ML estimates.

1. cryolite (sodium aluminum hexafluoride): ML-r2SCANh ε∞ 1.86
2. B1 Mg2 O5 Sc1 [No. 156], (0001)-oriented surface: ML-r2SCAN+rVV10 surface energy 1.03 J/m2
3. amorphous lanthanum aluminum silicon oxynitride (La0.42Al0.36Si0.22O0.723N0.591): ML-r2SCAN with HSE06's shift (remark: a learned potential made the glass; this method failed a lab check) estimated E_Tauc 3.83 eV
4. amorphous Se0.55W0.29Ag0.16: ML-r2SCAN+rVV10 (remark: a learned potential made the glass) formation energy -0.26 eV atom⁻¹
5. RhCu intermetallic [No. 156], (0001)-oriented surface: an ML model of the study of adsorption in HSE06+D4 (starting from r2SCAN+rVV10's structures) HSE06+D4 adsorption energy of oxygen 0.78 eV
6. amorphous As27Sb12Te61: an ML model of a learned potential density 5.68 g/cm^3
7. O22 Se1 W7 [No. 182], (10-10)-oriented surface: ML-r²SCAN surface energy 0.65 J/m2
8. Ga2 N4 Si1 Zn1 [No. 121], silicon on the gallium site: ML-r2SCAN with HSE06 band edges (remark: further charges may be stable) ε(1+/0) − Ev 3.86 eV
9. strontium germanate/strontium stannate heterojunction, strained to BiScO3 (001): an ML model of a dielectric-dependent hybrid with spin–orbit coupling (remark: this method failed a lab check) hole barrier from SrGeO3 into SrSnO3 0.89 eV
10. Be2 Se1 Te1 [No. 115]: ML-r²SCAN average lattice thermal conductivity κL at room temperature without isotope scattering (Boltzmann transport equation, r2SCAN) 74 W/(m·K)
11. amorphous Ta0.69H0.18Co0.13 (mass density 1.981 g cm⁻³): ML-r2SCAN+rVV10 (remark: a learned potential made the glass) formation energy 0.06 eV atom⁻¹
12. amorphous Se0.44Te0.3Sb0.26: ML-r2SCAN+D3 (remark: a learned potential made the glass) formation energy -0.05 eV atom⁻¹
13. CaTcGa3 intermetallic [No. 119]: ML-r²SCAN ωp 3.26 eV
14. KCuAsO4 [Pm]: ML-r²SCAN bulk modulus B 46.0 GPa
15. single-layer zirconium disulfide supported on molybdenum(111): ML-r2SCAN+rVV10 with HSE06 band edges (remark: this method failed a lab check) Schottky barrier height for electrons 0.53 eV
16. magnesium beryllium tin oxide Mg3Be3Sn6O2 [No. 227]: ML-r2SCAN+rVV10 estimated band gap Eg 0.00 eV
17. NiCr2FeO6 [P212121]: ML-HSE06 estimated band gap Eg 2.16 eV
18. cadmium mercury selenide Cd3HgSe4 [No. 121], neutral selenium-site vacancy, selenium-rich environment: ML-r2SCAN+rVV10 ΔEf 2.11 eV
19. Br2 Cr3 O14 V5 [No. 12]: ML-HSE06, on the structure from r2SCAN+U ε∞ 5.15
20. zirconium(0001) in contact with lanthanum aluminate (10−14): ML-r2SCAN+rVV10 with HSE06 band edges Schottky barrier height for electrons 0.94 eV
21. hafnium molybdenum oxide HfMo2O5 [No. 63]: ML-r2SCAN+U and HSE06 ε∞ 4.75
22. tantalum(110) in contact with gallium nitride (11−20): ML-r2SCAN+rVV10 with HSE06 band edges Schottky barrier height for electrons 0.89 eV
23. rubidium thallium chromium chloride Rb2TlCrCl6 [No. 225]: ML-HSE06 estimated band gap Eg 3.33 eV
24. I1 O4 Sr1 Tc1 [No. 12]: ML-r2SCAN+rVV10 elastic shear modulus 9.8 GPa